Machine-learning estimates, not calculations

HgPo(100) (Fm-3m) on BiOI(001) (P4/nmm) | surrogate r²SCAN+rVV10 (remark: this method failed a lab check: work of separation) | work of separation: 0.22 J/m²
BN(100) (F-43m) on HfS<sub>2</sub>(0001) (P-3m1) | surrogate r²SCAN+rVV10 | work of separation: 0.4 J/m²
BaO(100) (Fm-3m) on Ca<sub>2</sub>AsI(10-14) (R-3m) | surrogate r²SCAN+rVV10 | work of separation: 0.6 J/m²
Bi<sub>2</sub>SiO<sub>5</sub>(110) (Cmc2<sub>1</sub>) on Ca<sub>3</sub>WO<sub>6</sub>(010) (P2<sub>1</sub>/c) | surrogate r²SCAN+rVV10 | work of separation: 1.42 J/m²
TiSi<sub>2</sub>(010) (Cmcm) on ZnP<sub>2</sub>(001) (P4<sub>3</sub>2<sub>1</sub>2) | surrogate r²SCAN+rVV10 (remark: this method failed a lab check: work of separation) | work of separation: 1.82 J/m²
Cu<sub>3</sub>Sn(100) (Pmmn) on AlPO<sub>4</sub>(0001) (P3<sub>1</sub>21) | surrogate r²SCAN+rVV10 (remark: this method failed a lab check: work of separation) | work of separation: 0.95 J/m²
Pt<sub>2</sub>Si(100) (I4/mmm) on Ta(110) (Im-3m) | surrogate r²SCAN+rVV10 | work of separation: 4.47 J/m²
InI(010) (Cmcm) on SrSi<sub>6</sub>N<sub>8</sub>(100) (Imm2) | surrogate r²SCAN+rVV10 | work of separation: 1.07 J/m²
P-31c Ti3O(0001) on Im-3m Nb(110) | surrogate r²SCAN+rVV10 | work of separation: 4.39 J/m²
AlGaN<sub>2</sub>(100) (Pmc2<sub>1</sub>) [wurtzite (11-20)] on Mg<sub>2</sub>Si(110) (Fm-3m) | surrogate r²SCAN+rVV10 | work of separation: 1.46 J/m²
Pna21 BiInO3(010) on Fd-3m CoCr2O4(110) | surrogate r²SCAN+rVV10 | work of separation: 2.32 J/m²
ZrMo<sub>2</sub>(111) (Fd-3m) on GaF<sub>3</sub>(01-12) (R-3c) | surrogate r²SCAN+rVV10 (remark: this method failed a lab check: work of separation) | work of separation: 2.63 J/m²
Nb<sub>4</sub>N<sub>5</sub>(100) (I4/m) on In(110) (I4/mmm) | surrogate r²SCAN+rVV10 | work of separation: 1.3 J/m²
VB(111) (Cmcm) on CrB(010) (Cmcm) | surrogate r²SCAN+rVV10 | work of separation: 5.38 J/m²
Cu(111) (Fm-3m) on Cs(100) (Im-3m) | surrogate r²SCAN+rVV10 | work of separation: 0.78 J/m²
TaMoN(001) (P4/nmm) on NaI(100) (Fm-3m) | surrogate r²SCAN+rVV10 (remark: this method failed a lab check: work of separation) | work of separation: 0.63 J/m²